Machine-learning estimates, not calculations

Crystal	Functional	Remark	Work of separation [J/m²]
rhombohedral PtCoO<sub>2</sub>(0001) deposited on orthorhombic IrGe(101)	estimated r2SCAN+rVV10	-	4.81
cubic ScAl<sub>3</sub>(100) deposited on tetragonal AlInAs<sub>2</sub>(100) [zincblende (110)]	estimated r2SCAN+rVV10	this method failed a lab check: work of separation	1.36
cubic Pt(100) deposited on tetragonal WSi<sub>2</sub>(001)	estimated r2SCAN+rVV10	-	5.34
Cu3Au(111) on La2SiO5(−101) (X1 oxyorthosilicate structure)	estimated r2SCAN+rVV10	this method failed a lab check: a work of adhesion's change between two substrates	0.95